Machine-learning estimates, not calculations

[estimated r2SCAN+rVV10] cubic Mo3Si (111) on trigonal TiSe2 (0001): interfacial work of separation = 2.1 J/m²
[estimated r2SCAN+rVV10] rhombohedral Pt3Te4 (0001) on rhombohedral Al4C3 (0001) (remark: this method failed a lab check: work of separation): interfacial work of separation = 0.5 J/m²
[estimated r2SCAN+rVV10] tetragonal TaO2 (110) on cubic LaSn3 (111): interfacial work of separation = 1.2 J/m²
[estimated r2SCAN+rVV10] rhombohedral MoS2 (0001) on orthorhombic Si2N2O (100): interfacial work of separation = 0.3 J/m²
[estimated r2SCAN+rVV10] α-MoB (001) on tetragonal Co2B (211): interfacial work of separation = 5 J/m²
[estimated r2SCAN+rVV10] Pm-3m YPt3(111) on P-62m TaN(10-10): interfacial work of separation = 4.7 J/m²
[estimated r2SCAN+rVV10] Fm-3m ZrN(100) on R-3m Bi4Te3(01-15) (remark: this method failed a lab check: work of separation): interfacial work of separation = 1.3 J/m²
[estimated r2SCAN+rVV10] hexagonal NbN (10-10) on cubic ZrRu (100): interfacial work of separation = 4.1 J/m²
[estimated r2SCAN+rVV10] hexagonal VP (10-10) on orthorhombic V3B4 (110): interfacial work of separation = 3 J/m²
[estimated r2SCAN+rVV10] cubic ScPtSb (110) on orthorhombic La2TiO5 (001): interfacial work of separation = 1.5 J/m²
[estimated r2SCAN+rVV10] P42/mnm IrO2(110) on P63/mmc Zr2N2S(0001) (remark: this method failed a lab check: work of separation): interfacial work of separation = 1.5 J/m²
[estimated r2SCAN+rVV10] cubic MgAg (100) on orthorhombic Te2SO7 (110) (remark: this method failed a lab check: work of separation): interfacial work of separation = 1.7 J/m²
[estimated r2SCAN+rVV10] P42/mnm CoGa3(111) on R-3c Ga2O3(0001) (remark: this method failed a lab check: work of separation): interfacial work of separation = 1.7 J/m²
[estimated r2SCAN+rVV10] cubic YIr2 (111) on tetragonal MnO2 (101) (remark: this method failed a lab check: work of separation): interfacial work of separation = 3.7 J/m²
[estimated r2SCAN+rVV10] tetragonal AlInP2 (001) [zincblende (100)] on tetragonal BaSrTi2O6 (110) [perovskite (100)]: interfacial work of separation = 1.2 J/m²
[estimated r2SCAN+rVV10] half-Heusler LiAlGe (110) on cubic AlSb (100): interfacial work of separation = 1 J/m²
[estimated r2SCAN+rVV10] C15 LuIr2 (111) on hexagonal Tm (0001): interfacial work of separation = 4.4 J/m²
[estimated r2SCAN+rVV10] D03 LaMg3 (100) on α-W (111): interfacial work of separation = 3.2 J/m²
[estimated r2SCAN+rVV10] P21/m TaSe3(10-1) on Cmcm TaB(010): interfacial work of separation = 2.5 J/m²
[estimated r2SCAN+rVV10] cubic C (111) on tetragonal SnO2 (101): interfacial work of separation = 4.3 J/m²
[estimated r2SCAN+rVV10] Pnma Co2Si(001) on P21212 As2SO6(001) (remark: this method failed a lab check: work of separation): interfacial work of separation = 0.9 J/m²
[estimated r2SCAN+rVV10] rhombohedral Bi (0001) on tetragonal Ca4As2O (101) (remark: this method failed a lab check: work of separation): interfacial work of separation = 0.6 J/m²
[estimated r2SCAN+rVV10] Pm-3m TbMg(111) on I-42m V3S(110): interfacial work of separation = 2.6 J/m²
[estimated r2SCAN+rVV10] cubic La2O3 (110) on cubic KZnF3 (110): interfacial work of separation = 1 J/m²
[estimated r2SCAN+rVV10] rhombohedral Sb (0001) on tetragonal NbP (103): interfacial work of separation = 0.9 J/m²
[estimated r2SCAN+rVV10] P-3m1 SrMg2N2(10-11) on P42/mnm MgF2(101): interfacial work of separation = 0.9 J/m²
[estimated r2SCAN+rVV10] hexagonal C (0001) on cubic CoSi2 (110): interfacial work of separation = 0.4 J/m²
[estimated r2SCAN+rVV10] Sb (0001) on a N-terminated Ta2N (0001) (ε-Fe2N structure) substrate (remark: this method has passed no lab check, and failed one on pairs that react): interfacial work of separation = 0.4 J/m²
[estimated r2SCAN+rVV10] B2 TiRe (100) on cubic InAs (100) (remark: this method failed a lab check: work of separation): interfacial work of separation = 3.3 J/m²
[estimated r2SCAN+rVV10] NiAl (110) on a SrHfO3 (001) (orthorhombic perovskite structure) substrate (remark: this method failed a lab check: a work of adhesion's change between two substrates): interfacial work of separation = 1.4 J/m²
[estimated r2SCAN+rVV10] α-Pt2Si (101) on monoclinic Gd3BiO3 (20-1) (remark: this method failed a lab check: work of separation): interfacial work of separation = 2.4 J/m²
[estimated r2SCAN+rVV10] cubic YB12 (100) on cubic CaO (100) (remark: this method failed a lab check: work of separation): interfacial work of separation = 0.9 J/m²